# Predictions of a model fitted to DFT for real and hypothetical materials (not calculations)

ML-r2SCAN+U run on NiFeNb4O12 (space group Cmmm) finished: hole mass = 22 m_e
ML-r2SCAN+U run on K8MnSnW2F20 (space group R-3) finished: hole mass = 32 m_e